Crystal & Functional & Density [g/cm³] \\
\hline
amorphous Sb36Si11Ge5Te24Se24 & an ML model of a learned potential & 5.0 \\
amorphous Te$_{33}$Sb$_{27}$Se$_{25}$Si$_{15}$ & an ML model of a learned potential & 4.8 \\
amorphous SiO$_{2}$-Y$_{2}$O$_{3}$ (molar ratio 71:29) & an ML model of a learned potential & 3.7 \\
amorphous La$_{2}$O$_{3}$-SiO$_{2}$-Ta$_{2}$O$_{5}$-Sc$_{2}$O$_{3}$ (molar ratio 28.6:41.3:19.8:10.3) & an ML model of a learned potential & 5.6 \\
amorphous S60Y31Al9 oxynitride with 10% N & an ML model of a learned potential & 3.6 \\
amorphous Se$_{86}$Al$_{8}$Ga$_{6}$ & an ML model of a learned potential & 4.1 \\
amorphous Si$_{0.71}$Sc$_{0.29}$O$_{1.15}$N$_{0.47}$ & an ML model of a learned potential & 2.9 \\
amorphous MgO-doped SiO$_{2}$ (16 mol% MgO) & an ML model of a learned potential & 2.3 \\
amorphous S$_{35}$Ge$_{28}$Te$_{27}$Ga$_{10}$ & an ML model of a learned potential & 4.2 \\
amorphous Te$_{68}$Si$_{32}$ & an ML model of a learned potential & 4.3 \\
amorphous Si$_{0.74}$Y$_{0.2}$Mg$_{0.06}$O$_{0.94}$N$_{0.6}$ & an ML model of a learned potential & 3.3 \\
amorphous Sb oxynitride with 36% N & an ML model of a learned potential & 5.1 \\